1. a-Ge₁₃Sb₂₄Se₆₃: ML-r2SCAN meta-GGA (remark: a learned potential made the glass) static dielectric constant ε0 16.1
2. a-Sn₄₈In₁₆Si₁₀Te₂₆: ML-r2SCAN meta-GGA (remark: a learned potential made the glass) static dielectric constant ε0 30.4
3. amorphous Si77Al17Ba6 oxide: ML-r2SCAN meta-GGA (remark: a learned potential made the glass) static dielectric constant ε0 4.95
4. amorphous P52Sb48 oxide: ML-r2SCAN meta-GGA (remark: a learned potential made the glass) static dielectric constant ε0 11.0
5. amorphous Zn37Hf31Mg19Te13 oxide: ML-r2SCAN meta-GGA (remark: a learned potential made the glass) static dielectric constant ε0 15.6
6. P₁₄.₉Zn₁₁.₄Zr₄.₉Ti₃.₅O₆₅.₃ glass: ML-r2SCAN meta-GGA (remark: a learned potential made the glass) static dielectric constant ε0 10.1
7. a-Al₄₇C₄₀H₁₃ (mass density 2.649 g cm⁻³): ML-r2SCAN meta-GGA (remark: a learned potential made the glass) static dielectric constant ε0 12.5
8. a-(Ta₂O₅)₀.₇₀₉(SrO)₀.₂₉₁: ML-r2SCAN meta-GGA (remark: a learned potential made the glass) static dielectric constant ε0 17.8
9. a-(GeO₂)₀.₈₆₄(Nb₂O₅)₀.₁₃₆: ML-r2SCAN meta-GGA (remark: a learned potential made the glass) static dielectric constant ε0 7.8
10. amorphous Zr71Ti17Ta12 oxide: ML-r2SCAN meta-GGA (remark: a learned potential made the glass) static dielectric constant ε0 24.1
11. a-(Al₂O₃)₀.₄₀₂(SiO₂)₀.₃₄₈(Y₂O₃)₀.₁₁₄(TiO₂)₀.₁₃₆: ML-r2SCAN meta-GGA (remark: a learned potential made the glass) static dielectric constant ε0 9.5
12. amorphous Zr76Y17Hf7 oxide: ML-r2SCAN meta-GGA (remark: a learned potential made the glass) static dielectric constant ε0 23.0
13. a-(ZrO₂)₀.₇₃(ZnO)₀.₂(HfO₂)₀.₀₇: ML-r2SCAN meta-GGA (remark: a learned potential made the glass) static dielectric constant ε0 22.6
14. a-W₁₉As₂₉Sb₅₂: ML-r2SCAN meta-GGA (remark: a learned potential made the glass) static dielectric constant ε0 26.2
15. a-(MgO)₀.₈₀₆(HfO₂)₀.₁₇₃(Nb₂O₅)₀.₀₂: ML-r2SCAN meta-GGA (remark: a learned potential made the glass) static dielectric constant ε0 13.1
16. amorphous Si51Y19Mg18Al12 oxynitride with 20% N: ML-r2SCAN meta-GGA (remark: a learned potential made the glass) static dielectric constant ε0 9.4